Learned estimates of DFT results (not simulated directly).

With ML-r2SCAN+U, we obtain for Cd2Co3O8 (space group P-1) a modulus of elasticity in tension of 137 GPa.
With ML-r²SCAN, we obtain for Y3Pd12Ag (space group P4/mmm) a modulus of elasticity in tension of 127 GPa.
With ML-PBEsol, we obtain for Ti2Mn3Ga (space group P63/mmc) a modulus of elasticity in tension of 271 GPa.
Calculations on BaNiIrAs2 (space group I-4m2) with ML-r²SCAN yield a modulus of elasticity in tension of 81 GPa.
Calculations on Ir4MnGa5 (space group P4/mmm) with ML-r²SCAN yield a modulus of elasticity in tension of 184 GPa.
With ML-r²SCAN, we obtain for La4Bi2AsN2 (space group R3m) a modulus of elasticity in tension of 48.5 GPa.
With ML-r²SCAN, we obtain for Mg2NiTeO6 (space group R3) a modulus of elasticity in tension of 213 GPa.
Calculations on Zr5MnSb3 (space group P-62m) with ML-r²SCAN yield a modulus of elasticity in tension of 150 GPa.
With ML-r²SCAN, we obtain for TaRu2B3 (space group Pnma) a modulus of elasticity in tension of 403 GPa.
Calculations on CsRbBa3AuNb3O13 (space group Cmcm) with ML-r2SCAN+rVV10 yield a modulus of elasticity in tension of 114 GPa.
With ML-r2SCAN+U+rVV10, we obtain for RbNi2CoO4 (space group P2/m) a modulus of elasticity in tension of 207 GPa.
With ML-r²SCAN, we obtain for Zr3Ge2N2 (space group R-3m) a modulus of elasticity in tension of 193 GPa.
Calculations on Cu20NbO12(AsO4)7 (space group Pmc21) with ML-r2SCAN+U yield a modulus of elasticity in tension of 103 GPa.
With ML-r²SCAN, we obtain for La5Se4I (space group R-3m) a modulus of elasticity in tension of 69 GPa.
With ML-r²SCAN, we obtain for LaAlH4 (space group P4/mmm) a modulus of elasticity in tension of 106 GPa.
With ML-r2SCAN+rVV10, we obtain for Ba12Ga3AlTe2O24 (space group P21/m) a modulus of elasticity in tension of 108 GPa.